Surrogate-model predictions

* P63/mmc Ta2GaC(0001) on P-3m1 La2O3(0001): ML-estimated r²SCAN+rVV10 (remark: this method failed a lab check: work of separation) interfacial work of separation 1.84 J m⁻²
* P21/m TaS3(10-2) on P63/mmc MnTe(10-10): ML-estimated r²SCAN+rVV10 (remark: this method failed a lab check: work of separation) interfacial work of separation 0.3 J m⁻²